Neural-network predictions for known or invented materials (not simulated directly).

ML-r2SCAN+rVV10 run on hexagonal BN(0001)/cubic CuS₂(100) finished: shortest distance across = 3.2 Å
ML-r2SCAN+rVV10 run on rhombohedral CdCl₂(0001)/rhombohedral Bi₄Te₃(101̄4) finished: shortest distance across = 3.5 Å
ML-r2SCAN+rVV10 run on Fd-3m LaRu2(111) on Pmc21 AlGaN2(100) [wurtzite (11-20)], fit 2 finished: shortest distance across = 2.1 Å
ML-r2SCAN+rVV10 run on cubic ZnS(110)/orthorhombic GeS(001), fit 2 finished: shortest distance across = 2.5 Å
ML-r2SCAN+rVV10 run on cubic Pb(100)/trigonal GaAsO₄(011̄2) finished: shortest distance across = 2.3 Å
ML-r2SCAN+rVV10 run on Pnnm Pd2B(110) on Pnnm InS(100) finished: shortest distance across = 2.4 Å
ML-r2SCAN+rVV10 run on tetragonal MoO₂(101)/cubic AlN(110) finished: shortest distance across = 1.7 Å
ML-r2SCAN+rVV10 run on cubic TbMg(110)/cubic KBr(100) finished: shortest distance across = 3.0 Å
ML-r2SCAN+rVV10 run on Immm Nb3B4(001) on Fddd TiSi2(010) finished: shortest distance across = 2.4 Å
ML-r2SCAN+rVV10 run on tetragonal Ti₂N(110)/trigonal Te(101̄0) finished: shortest distance across = 2.6 Å
ML-r2SCAN+rVV10 run on hexagonal Y₅Si₃(0001)/tetragonal HfO₂(100) finished: shortest distance across = 2.2 Å
ML-r2SCAN+rVV10 run on cubic AuZn(110)/cubic HoHg(100) finished: shortest distance across = 2.8 Å
ML-r2SCAN+rVV10 run on rhombohedral PrAlO₃(011̄2)/cubic LuMg(100) finished: shortest distance across = 2.1 Å
ML-r2SCAN+rVV10 run on hexagonal Hf(101̄1)/cubic BN(110) finished: shortest distance across = 2.1 Å
ML-r2SCAN+rVV10 run on cubic YSe(100)/trigonal Ag₂BaS₂(0001) finished: shortest distance across = 2.7 Å
ML-r2SCAN+rVV10 run on Fd-3m ScNi2(111) on C2/c BiVO4(010) finished: shortest distance across = 2.0 Å
ML-r2SCAN+rVV10 run on Fm-3m K2O(111) on I4/mmm Ca4P2O(001) finished: shortest distance across = 2.3 Å
ML-r2SCAN+rVV10 run on Fm-3m Al(111) on P4/nmm SrTiN2(001), fit 2 finished: shortest distance across = 1.9 Å
ML-r2SCAN+rVV10 run on Pnna BiNbO4(100) on Pa-3 MgTe2(110), fit 2 finished: shortest distance across = 2.0 Å
ML-r2SCAN+rVV10 run on I-42m Ag2ZnSnS4(001) on R-3m Ba3V2O8(01-12) finished: shortest distance across = 2.2 Å
ML-r2SCAN+rVV10 run on P-3m1 SrMg2Bi2(0001) on Cmcm KCuO2(110) finished: shortest distance across = 2.0 Å
ML-r2SCAN+rVV10 run on cubic ThRh₃(100)/hexagonal BaAg₅(112̄1) finished: shortest distance across = 2.7 Å
ML-r2SCAN+rVV10 run on tetragonal Sn(100)/trigonal Ge₂Sb₂Te₅(0001) finished: shortest distance across = 3.3 Å
ML-r2SCAN+rVV10 run on cubic Rh(111)/cubic Ta(111) finished: shortest distance across = 2.5 Å
ML-r2SCAN+rVV10 run on P4/nmm Ba2OTe(001) on P4/nmm LaCuOS(102) finished: shortest distance across = 2.7 Å
ML-r2SCAN+rVV10 run on P4/mbm Mo3B2(110) on Pm-3m NdB6(111) finished: shortest distance across = 1.9 Å
ML-r2SCAN+rVV10 run on cubic ZnSe(111)A/tetragonal ZnSnAs₂(110) finished: shortest distance across = 2.4 Å
ML-r2SCAN+rVV10 run on rhombohedral Tl₂O(0001)/orthorhombic YAlO₃(100) finished: shortest distance across = 3.1 Å
ML-r2SCAN+rVV10 run on trigonal BaZnO₂(0001)/HfO₂(210) (Pca2₁), fit 2 finished: shortest distance across = 2.0 Å
ML-r2SCAN+rVV10 run on orthorhombic NdGaO₃(001)/cubic Cu(110) finished: shortest distance across = 1.9 Å
ML-r2SCAN+rVV10 run on orthorhombic CsPbBr₃(010)/hexagonal Ti₂AlN(0001) finished: shortest distance across = 2.5 Å
ML-r2SCAN+rVV10 run on Pm-3m KNiF3(100) on Pnma PtSi(011) finished: shortest distance across = 1.7 Å